## Cs4H2Te in Cmmm
ML-hybrid DFT (HSE06) results
predicted bandgap: 2.82 eV

## orthorhombic MgS₂O₅ in Fmm2, orthorhombic
ML-hybrid DFT (HSE06) results
predicted bandgap: 5.25 eV

## trigonal LiNbTeO₆ in P-31c, trigonal
ML-hybrid DFT (HSE06) results
predicted bandgap: 3.91 eV

## orthorhombic Al₂Si₂SnTe₄ in Cmcm, orthorhombic
ML-HSEsol results
predicted bandgap: 0.76 eV

## monoclinic Na₃Pr₂YSn₃O₁₁ in C2/c, monoclinic
ML-hybrid DFT (HSE06) results
remark: 4f levels left out
predicted bandgap: 3.04 eV

## cubic Tl₁₂HfO₄(TeO₃)₄ in I-43m, cubic
ML-hybrid DFT (HSE06) results
predicted bandgap: 2.42 eV

## orthorhombic SrLaInSeS₃ in Pnma, orthorhombic
ML-hybrid DFT (HSE06) results
predicted bandgap: 2.34 eV

## tetragonal dysprosium indium germanide Dy₂InGe₂ in P4/mbm, tetragonal
ML-hybrid DFT (HSE06) results
remark: 4f levels left out
predicted bandgap: 0.00 eV

## orthorhombic Sm₂SiO₄S in Pbcm, orthorhombic
ML-hybrid DFT (HSE06) results
remark: 4f levels left out
predicted bandgap: 3.81 eV

## orthorhombic platinum titanium oxide PtTiO₄ in Pnma, orthorhombic
ML-hybrid DFT (HSE06) results
predicted bandgap: 2.58 eV

## rhombohedral ordered RbI₀.₅Br₀.₅ in R-3m, rhombohedral
ML-hybrid DFT (HSE06) results
predicted bandgap: 4.84 eV

## orthorhombic sodium cadmium zinc fluoride NaCdZn₂F₇ in Imma, orthorhombic
ML-hybrid DFT (HSE06) results
predicted bandgap: 5.30 eV

## monoclinic titanium tin selenide TiSnSe₃ in P2₁/m, monoclinic
ML-hybrid DFT (HSE06) results
predicted bandgap: 0.13 eV

## trigonal thallium magnesium uranium bromide TlMgUBr₆ in P-31c, trigonal
ML-hybrid DFT (HSE06) results
predicted bandgap: 3.15 eV

## orthorhombic KGaGeSe₄ in Pnnm, orthorhombic
ML-hybrid DFT (HSE06) results
predicted bandgap: 2.64 eV

## Ni2CrV3(AsTe4)6 in P63/mmc
ML-hybrid DFT (HSE06) results
predicted bandgap: 0.00 eV

## orthorhombic magnesium manganese indium sulfide MgMnInS₄ in Imma, orthorhombic
ML-hybrid DFT (HSE06) results
predicted bandgap: 0.00 eV

## tetragonal barium strontium titanium oxide Ba₃SrTi₄O₁₂ in I4mm, tetragonal
ML-hybrid DFT (HSE06) results
predicted bandgap: 3.38 eV

## triclinic BAs₃C₂O₉ in P-1, triclinic
ML-DD-r²SCANH with spin-orbit coupling results
predicted bandgap: 6.97 eV

## trigonal barium copper oxide BaCu₇O₈ in P3m1, trigonal
ML-hybrid DFT (HSE06) results
predicted bandgap: 2.25 eV

## rhombohedral potassium sodium thallium fluoride K₂NaTlF₆ in R-3m, rhombohedral
ML-hybrid DFT (HSE06) results
predicted bandgap: 5.56 eV

## monoclinic Cd₂P₆O₁₇ in P2₁/c, monoclinic
ML-hybrid DFT (HSE06) results
predicted bandgap: 6.53 eV

## orthorhombic Ga₂H₆C₄N₂O in Pmn2₁, orthorhombic
ML-hybrid DFT (HSE06) results
predicted bandgap: 4.77 eV

## KNaAgSbS4 in P-421m
ML-hybrid DFT (HSE06) results
predicted bandgap: 2.24 eV

## rhombohedral potassium thallium indium bromide K₂TlInBr₄ in R-3, rhombohedral
ML-hybrid DFT (HSE06) results
predicted bandgap: 3.51 eV

## monoclinic rubidium potassium beryllium bromide RbKBeBr₄ in P2₁/m, monoclinic
ML-hybrid DFT (HSE06) results
predicted bandgap: 5.73 eV

## tetragonal CsInAl₂As₂Te₂ in I-4m2, tetragonal
ML-HSE06+D3 results
predicted bandgap: 1.67 eV

## monoclinic rubidium potassium gold arsenide RbK₃Au₂As₂ in Pm, monoclinic
ML-HSE06 with spin-orbit coupling results
predicted bandgap: 1.47 eV

## PtAsO4 in I41md
ML-hybrid DFT (HSE06) results
predicted bandgap: 0.00 eV

## monoclinic sodium uranium titanium oxide Na₂UTiO₆ in P2₁/c, monoclinic
ML-hybrid DFT (HSE06) results
predicted bandgap: 3.65 eV

## cubic intermetallic HfRuMoAl in F-43m, cubic
ML-hybrid DFT (HSE06) results
predicted bandgap: 0.47 eV

## triclinic Li₂GaV(PO₄)₂(OH)₂ in P-1, triclinic
ML-hybrid DFT (HSE06) results
predicted bandgap: 3.48 eV